Values estimated by a neural network for known or invented materials (not simulated directly):

Formula & Symmetry & Method & Distance to the next conduction band [eV] \\
\hline
Si$_{18}$H$_8$F$_2$S$_2$ & P2$_1$/c & ML-r²SCAN+rVV10 & 0.04 \\
C$_9$H$_{25}$NOSrSi$_2$ & P$\bar{1}$ & ML-r²SCAN+rVV10 & 0.65 \\
rubidium trifluoromethoxide (RbCOF$_3$) & P2$_1$/c & ML-DFT-r2SCAN & 1.25 \\
Ge$_{14}$H$_{30}$Br$_8$O$_4$As & P$\bar{1}$ & ML-r²SCAN+rVV10 & 0.13 \\